# A fitted model's guesses for known or invented materials

ML-r²SCAN run on Mg18Mn3Ag3Sn4 in Cmmm finished: Young's modulus = 74 GPa